Surrogate-model predictions

We ran ML-estimated r²SCAN+rVV10 on tetragonal Sn(110) grown on tetragonal NbRu(101) and found that its interface separation energy is 2.76 J/m².
We ran ML-estimated r²SCAN+rVV10 on tetragonal NbPd3(112) grown on tetragonal Ta5Si3(101) and found that its interface separation energy is 4.2 J/m².
We ran ML-estimated r²SCAN+rVV10 on P63/mcm Y5Ge3(10-10) on C2/m CuAl(11-2) and found that its interface separation energy is 2.84 J/m².
When rhombohedral perovskite LaCuO3(01-12) grown on orthorhombic WP2(021) is calculated with ML-estimated r²SCAN+rVV10, the interface separation energy is 3.01 J/m².
When I41/amd YSi2(101) on Pmn21 Cu2ZnSiS4(110) is calculated with ML-estimated r²SCAN+rVV10 (remark: this method failed a lab check: work of separation), the interface separation energy is 1.07 J/m².
When orthorhombic SrZrO3(001) grown on orthorhombic LaRhO3(001) is calculated with ML-estimated r²SCAN+rVV10, the interface separation energy is 3.23 J/m².
When orthorhombic Pd3S(001) grown on cubic ThN(100) is calculated with ML-estimated r²SCAN+rVV10, the interface separation energy is 3.14 J/m².
We ran ML-estimated r²SCAN+rVV10 on α-Ta(110) grown on monoclinic Ta6S(001) and found that its interface separation energy is 4.38 J/m².
When TaN(11-20) [P-6m2] grown on cubic V3Sb(100) is calculated with ML-estimated r²SCAN+rVV10, the interface separation energy is 4.6 J/m².
We ran ML-estimated r²SCAN+rVV10 on Im-3m Mo(110) on I4/mcm Hf2Si(001) and found that its interface separation energy is 4.63 J/m².
We ran ML-estimated r²SCAN+rVV10 on cubic HoTe(100) grown on tetragonal CoPt(001) and found that its interface separation energy is 2.81 J/m².
When hexagonal C(0001) grown on hexagonal NaO(10-10) is calculated with ML-estimated r²SCAN+rVV10 (remark: this method failed a lab check: work of separation), the interface separation energy is 0.43 J/m².